Predictions of a model fitted to DFT for real and hypothetical materials (not first-principles results):

P-1 HfZrO4(001) [baddeleyite (001)] on Fm-3m Ir(111); ML-r²SCAN+rVV10 (remark: this method failed a lab check); separation work 2.1 J m⁻²
orthorhombic HfSi2(021)/tetragonal Zr3GeO8(001) junction; ML-r²SCAN+rVV10 (remark: this method failed a lab check); separation work 1.4 J m⁻²
cubic NbC(100)/orthorhombic TiB(001) junction; ML-r²SCAN+rVV10 (remark: this method failed a lab check); separation work 3.9 J m⁻²
cubic ZrW2(111)/cubic CaO(100) junction; ML-r²SCAN+rVV10 (remark: this method failed a lab check); separation work 1.6 J m⁻²
Fm-3m LaS(100) on Fm-3m CaF2(110); ML-r²SCAN+rVV10 (remark: this method failed a lab check); separation work 0.6 J m⁻²
orthorhombic Ag2BaSnSe4(001)/hexagonal MoSe2(0001) junction, coincidence cell 2; ML-r²SCAN+rVV10 (remark: this method failed a lab check); separation work 0.2 J m⁻²
orthorhombic Ti6Ge5(011)/trigonal SiO2(01-11) junction, coincidence cell 2; ML-r²SCAN+rVV10 (remark: this method failed a lab check); separation work 2.0 J m⁻²
rhombohedral Sb2Te3(0001)/cubic SrTiO3(100) junction; ML-r²SCAN+rVV10 (remark: this method failed a lab check); separation work 0.4 J m⁻²